formula  method  remark  electron barrier [eV]
Fd-3m LaMg2(111) on R-3m RbNdS2(10-14)  ML-r2SCAN+rVV10 with HSE06 band edges  this method failed a lab check; 4f levels left out  0.25